Approximate values from a learned model for materials that may not exist.

formula & symmetry & method & formation energy [eV per atom] \\
\hline
KSr$_{2}$Y$_{2}$Si$_{2}$O$_{8}$(AsO$_{4}$) & #11 & ML-HSE06 & -2.93 \\
Fr$_{2}$K$_{5}$GdBi$_{3}$Cl$_{3}$O$_{8}$ & #139 & ML-r2SCAN+rVV10 & -1.95 \\
MnCoAsF & #8 & ML-r2SCAN+rVV10 & -1.05 \\
BaCa$_{3}$Ge$_{8}$O$_{16}$ & #146 & ML-r2SCAN+U & -2.19 \\
AuSO3 & P-1 & ML-optB86b-vdW & -0.77 \\
Al$_{3}$Os$_{2}$CoGe$_{3}$ & #62 & ML-r2SCAN & -0.27 \\
Y$_{8}$GeAs$_{3}$Te$_{4}$ & #166 & ML-r2SCAN+rVV10 & -1.69 \\
Li$_{8}$Mn$_{3}$Ti$_{4}$O$_{15}$ & #8 & ML-r2SCAN+U & -2.66 \\
LuPt4Ga2 & Cmmm & ML-r2SCAN & -0.86 \\
YPtSi$_{3}$ & #107 & ML-r2SCAN & -0.77 \\
SrPd4Zn4 & I4/m & ML-r2SCAN & -0.52 \\
Ti$_{5}$Cr$_{4}$Al & #123 & ML-r2SCAN & -0.04 \\